crystal & symmetry & system & functional & formation energy E_f [eV] \\
\hline
monoclinic Al1 Li1 O8 Te1 W1 & P2 & Va_{O}^0 defect, O-rich regime & ML-DFT-r2SCAN & 2.00 \\
Zr5N6Br2 & R-3m & neutral N vacancy, N-rich & ML-DFT-r2SCAN & 3.04 \\
Ba2ZnAs2 & Ibam & neutral As vacancy, As-rich & ML-DFT-r2SCAN & 3.19 \\
cubic As2 K1 O6 Sr1 & Fm-3m & Va_{O}^0 defect, O-rich regime & ML-DFT-r2SCAN & 1.63 \\